Estimates, from a fitted model

# ML-estimated electron affinity [eV]; ML-estimated Debye temperature [kelvin]; ML-estimated enthalpy of formation [eV/atom]; ML-estimated static dielectric constant ε_s; ML-estimated shear modulus [GPa]
P2S3 | 3.58 226 -0.25 7.4 11.0
ZnGaSbS | 3.90 287 -0.53 12.1 32.0
PbS0.85Se0.15 | 3.78 184 -0.49 207 28.8
HgH8S2C2N6 | 3.00 206 0.05 6.6 6.0
W4O11 | 6.70 399 -2.15 68 105
CuCSN0.97O0.03I0.01 | 2.35 254 0.15 5.2 14.4
BaAg2SiTe4 | 3.87 149 -0.63 12.8 13.2
Cs6Hg3AuBr3Cl12 | 4.38 112 -1.43 7.3 5.5